Machine-learning estimates.

Na3Ba2SrAs2P [Amm2] by ML-r2SCAN+rVV10 -> valence-band hole effective mass 0.51 m_e
In2Ga2GeO5N2 [P-1] by ML-r2SCAN -> valence-band hole effective mass 3.8 m_e
Cs4RbCuSb2 [R-3m] by ML-r2SCAN+rVV10 -> valence-band hole effective mass 1.16 m_e
Hf6O11 [Pmm2] by ML-r2SCAN -> valence-band hole effective mass 1.25 m_e
TaSbO5 [Cc] by ML-r2SCAN -> valence-band hole effective mass 2.89 m_e
Ba2CaWO6 [Fm-3m] by ML-r2SCAN -> valence-band hole effective mass 2.56 m_e
Ba5Gd8Mn4O21 [I4/m] by ML-r2SCAN+U -> valence-band hole effective mass 16.9 m_e
RbKThF6 [P-31c] by ML-r2SCAN+rVV10 -> valence-band hole effective mass 23.2 m_e
Ga2ZrCl6 [P2_1/c] by ML-r2SCAN+rVV10 -> valence-band hole effective mass 1.79 m_e
CaCu4SbPb2IO10 [C2/m] by ML-r2SCAN -> valence-band hole effective mass 2.51 m_e
barium nickel tantalate (Ba3NiTa2O9) [P-3m1] by ML-r2SCAN+U -> valence-band hole effective mass 2.35 m_e
MgAl26As26Te [F-43m] by ML-r2SCAN+rVV10 -> valence-band hole effective mass 0.69 m_e
lithium hexafluoroarsenate(V) (LiAsF6) [R-3] by ML-r2SCAN -> valence-band hole effective mass 18.1 m_e
KNa2ScBr6 [R3] by ML-r2SCAN+rVV10 -> valence-band hole effective mass 10.1 m_e
CdInGaSnN4 [Pc] by ML-r2SCAN+rVV10 -> valence-band hole effective mass 1.26 m_e
Cs2Ag2PuSe4 [C2/m] by ML-r2SCAN+rVV10 -> valence-band hole effective mass 1.27 m_e
Ti2Bi6Se6O31 [I-4] by ML-r2SCAN -> valence-band hole effective mass 3.23 m_e
VAg3TeSe3S2 [C2/c] by ML-r2SCAN+rVV10 -> valence-band hole effective mass 1.26 m_e
AcZrNbO6 [P-31c] by ML-r2SCAN+U -> valence-band hole effective mass 2.04 m_e
K2Na4P6O18·6H2O [P-1] by ML-r2SCAN -> valence-band hole effective mass 27.6 m_e
Gd2Y2Se3O6F6 [P-1] by ML-r2SCAN -> valence-band hole effective mass 3.9 m_e
Ca3BiSb [P4/mbm] by ML-r2SCAN+rVV10 -> valence-band hole effective mass 0.311 m_e
Sr2O3 [Cmcm] by ML-r2SCAN+rVV10 -> valence-band hole effective mass 2.55 m_e
CdZn2(NbO4)2·4H2O [Pc] by ML-r2SCAN -> valence-band hole effective mass 5.6 m_e